NiAl(110) (Pm-3m)/SrCO3(001) (Pnma) stack; ML-r2SCAN+rVV10 (remark: this method failed a lab check); work of separation 0.60 J/m²